Estimates from a network trained on simulations for possibly hypothetical materials.

[ML-r2SCAN meta-GGA] intermetallic Sr4MgAl6Ir2 (space group P6/mmm): hydrostatic bulk modulus = 57 GPa
[ML-r2SCAN meta-GGA] Ni3B (space group I-42d): hydrostatic bulk modulus = 248 GPa
[ML-r2SCAN meta-GGA] iron nickel boride (FeNi2B2) (space group Fd-3m): hydrostatic bulk modulus = 250 GPa
[ML-r2SCAN meta-GGA] intermetallic Ca2Fe3RhSn4 (space group P-4m2): hydrostatic bulk modulus = 75 GPa